Estimates, from a fitted model

Each compound, then its ML-estimated bandgap [electron volts]
strontium holmium nitride Sr9HoN7 | 1.52
K0.04Na1.96CdSnS4 | 2.56
WO1.32Se0.68 | 1.39
mercury tungsten oxide Hg0.27WO2.73 | 2.39
Y4Ge3S12 | 2.63
MgNb3I17 | 1.24
Si0.2TeIn0.8 | 0.60
Si0.9Ge0.1O2 | 7.74
holmium rubidium telluride HoRbTe2 | 2.38
Rb2NaBiCl6 [Fm-3m] | 3.18
Tb4TiTe4S4 | 0.15
LiAs3PbS6 | 1.93
silver manganese sulfide Ag2MnS3 | 1.23
AgH4C2S1.97Se0.03N3 | 3.56
Zr0.9Ni0.1O2 | 3.51
Ce4Se3I4 | 1.80